crystal & space group & method & remark & result \\
\hline
amorphous In$_{0.65}$Ge$_{0.35}$O$_{1.675}$ & - & ML-r2SCAN & a learned potential made the glass & static dielectric constant ε$_0$ 13.5 \\
C20 Hf3 Te2 Y6 Zr15 & No. 10 & ML-r2SCAN, quasi-harmonic to first order & - & average linear CTE at 300 K (r2SCAN) 6.5 ppm/°C \\
cubic TiN(100) deposited on rhombohedral NaNO$_3$(10-14) & - & ML-r2SCAN+rVV10 & this method failed a lab check & interfacial work of separation 1.07 J m-2 \\
Na$_3$BiSc$_2$Se$_6$ (sodium bismuth scandium selenide) & No. 12 & ML-HSE06 & - & predicted band-gap energy 2.71 eV \\